Surrogate-model predictions

{"formula": "F-43m BAs(110)/I4/mmm Na4OI2(001)", "xc": "surrogate r²SCAN+rVV10", "W_sep [J/m2]": 0.27}
{"formula": "P63/mmc Pt2Si3(0001)/I41/amd ZrSiO4(100)", "xc": "surrogate r²SCAN+rVV10", "remark": "this method failed a lab check: work of separation", "W_sep [J/m2]": 1.18}